Estimates for ideal, clean interfaces

* tetragonal TiAl (101)/hexagonal LaZn$_5$ (11-21): ML-r2SCAN+rVV10 work of separation 2.73 J m-2
* Cmc21 Si2N2O(110) on P21/c Sr2B2O5(100): ML-r2SCAN+rVV10 work of separation 1.53 J m-2
* Ag(001) on BN(0001) (layered boron nitride structure): ML-r2SCAN+rVV10 (remark: this method failed its lab check) work of separation 0.4 J m-2
* hexagonal Ti (0001)/hexagonal Re (0001): ML-r2SCAN+rVV10 work of separation 5.58 J m-2
* P63/mmc Co(10-11) on C2/m SrBi2O4(100): ML-r2SCAN+rVV10 (remark: this method failed a lab check: work of separation) work of separation 0.69 J m-2
* L21 Co$_2$FeAl (110)/cubic HfO$_2$ (110): ML-r2SCAN+rVV10 (remark: this method failed a lab check: work of separation) work of separation 1.54 J m-2
* cubic TiN (100)/trigonal TiS$_2$ (0001): ML-r2SCAN+rVV10 (remark: this method failed a lab check: work of separation) work of separation 1.43 J m-2
* bcc W (100)/zinc-blende AlSb (100): ML-r2SCAN+rVV10 (remark: this method failed a lab check: work of separation) work of separation 3.4 J m-2